Neural-network predictions for known or invented materials:

| Compound | Symmetry | Case | Functional | Remark | Result |
|---|---|---|---|---|---|
| NaZn2InS4 | I-42m, #121 | - | ML-r2SCAN | - | hydrostatic charge coefficient d_h (absolute value) 0.00 pC/N |
| Ca3La5MnCu | P4/mmm, #123 | - | ML-r2SCAN | - | SOC-corrected cohesive energy 3.29 eV per atom |
| CoHf5Pd6 | Immm, #71 | - | ML-r2SCAN | - | interband imaginary permittivity ε″ at 2 eV 15.0 |
| DyCoC2 | Amm2, #38 | - | ML-r2SCAN | - | largest principal plasma frequency 2.74 eV |
| Sm2PaS5 | Pnma | - | ML-r2SCAN | - | elastic tensor component C33 141 GPa |
| LuTa17Si2C12 | P21/m | - | ML-r2SCAN | - | K/G 1.73 |
| Zn(0001)/BaO(110) (rock salt structure) interface | - | - | ML-r²SCAN+rVV10 | - | equilibrium interface separation d_eq 2.55 Å |
| HgIn2Se3Cl2 | C2, #5 | - | ML-r²SCAN+rVV10 | - | magnetization M 0.000 μ_B/atom |
| ScHfAu6 | Pmm2, #25 | - | ML-r2SCAN | - | ε_2 at 633 nm 16.1 |
| Zr10Ge3As3 | P-62m, #189 | - | ML-r2SCAN | - | unscreened Drude plasma frequency ħω_p 2.70 eV |
| CaCoSi2 | Cmcm, #63 | - | ML-r2SCAN | - | ε_1 at 633 nm 0.1 |
| MgZrN2 | R-3m, #166 | Cl incorporated on the N sublattice | ML-r²SCAN with HSE06 band edges | further charges may be stable | (+1/0) level's depth below the conduction band minimum 0.01 eV |